{"compound": "Ba2CrIr4Ge3", "space_group": "P-4m2", "method": "ML-DFT (r2SCAN)", "cohesive energy [eV/atom]": 5.3}
{"compound": "SrGeN2", "space_group": "I-42d", "method": "ML-DFT (r2SCAN)", "cohesive energy [eV/atom]": 4.5}
{"compound": "MnPt2Al8", "space_group": "Immm", "method": "ML-DFT (r2SCAN)", "cohesive energy [eV/atom]": 4.5}
{"compound": "Y2CS", "space_group": "P63/mmc", "method": "ML-DFT (r2SCAN)", "cohesive energy [eV/atom]": 6.2}
{"compound": "Ag2CuAl", "space_group": "P4_2/nnm", "method": "ML-DFT (r2SCAN)", "cohesive energy [eV/atom]": 3.3}
{"compound": "CoPd6Ga", "space_group": "P4/mmm", "method": "ML-DFT (r2SCAN)", "cohesive energy [eV/atom]": 4.2}
{"compound": "Y3Sc3C4", "space_group": "Pmm2", "method": "ML-r²SCAN+rVV10", "cohesive energy [eV/atom]": 6.1}
{"compound": "InCu3Sn9", "space_group": "C2/m", "method": "ML-DFT (r2SCAN)", "cohesive energy [eV/atom]": 3.2}